# A fitted model's guesses for materials that may not exist

[ML-DD-RSH-CAM] Ga2O3 (Pbcn), Mo on O's site (remark: further charges may be stable): transition level above valence band (+1/0) = 4.4 eV
[ML-r²SCAN+rVV10 with HSE06 band edges] AgCd₂InS₄ (I4̄2m), strontium substituting for silver (remark: further charges may be stable): transition level above valence band (+1/0) = 1.7 eV
[ML-DD-RSH-CAM] ordered MgGeAs₀.₅P₁.₅ (C2), missing phosphorus atom (remark: further charges may be stable): transition level above valence band (+1/0) = 0.8 eV
[ML-r²SCAN with HSE06 band edges] LiBe₂AlTe₄ (Pc), aluminum-on-lithium antisite defect (remark: further charges may be stable): transition level above valence band (+1/0) = 1.8 eV